Q: What does ML-r2SCAN meta-GGA give for Y4Ag3Zn (P4/mmm)?
A: The B0 is 71 GPa.

Q: What does ML-r2SCAN meta-GGA give for LaCo2Si (P4/n)?
A: The B0 is 95 GPa.